ML-r²SCAN+rVV10 gives Fm-3m Ac(100) on Pnma NiSi(001) a minimum interfacial distance of 2.90 angstrom.

ML-r²SCAN shifted to the HSE06 gap gives AgMgScF6 [P-31c] an ideal solar conversion efficiency of a 0.5 micron thick PV cell without phonon-assisted absorption of 0.0 %.

ML-DFT-r2SCAN predicts that PmTiTaO6 [P42nm] has an effective mass of electrons in the (001) plane of 3.6 m₀.

ML-DFT-r2SCAN gives ordered Ca2ZnSn0.75Ge2.25Ir2 [C2/m] an ε′(633 nm) of 1.8.

ML-DFT-r2SCAN predicts that TiPd2O6 [Pnnm] has a me* along c of 0.86 m₀.

ML-HSE06 + SOC predicts that InAs0.875Sb0.125/AlP on MgS0.3125Te0.6875(001) has a predicted band gap Eg of InAs0.875Sb0.125 of 0.111 eV.

ML-r²SCAN+rVV10 predicts that Cs2MgS2 [Ibam] has an atomic volume of 33.3 Å³ per atom.

ML-DFT-r2SCAN predicts that BaIrUO6 [P312] has a mean phonon frequency of 316 1/cm.